# Approximate values from a learned model for real and hypothetical materials (not calculations)

ML-r2SCAN predicts that the (112̄3) face of MnAl₃C₃ (space group R3m) has a specific surface energy of 1.5 J/m2. ML-r2SCAN predicts that the (211) face of Zr₂CuAl₅ (space group P4/mmm) has a specific surface energy of 1.7 J/m2.